Estimates for ideal, clean interfaces

tetragonal Nb$_{3}$B$_{2}$(110) deposited on tetragonal TaMoN(001)
functional: ML-r2SCAN+rVV10
work of separation: 3.06 J/m²

monoclinic CoGe(110) deposited on orthorhombic BaCO$_{3}$(101)
functional: ML-r2SCAN+rVV10
remark: this method failed a lab check: work of separation
work of separation: 0.51 J/m²

Fd-3m LaPt2(110) on Cmcm TaB(010)
functional: ML-r2SCAN+rVV10
work of separation: 4.17 J/m²

hexagonal LaGa$_{2}$(0001) deposited on cubic TbMg(100)
functional: ML-r2SCAN+rVV10
work of separation: 2.38 J/m²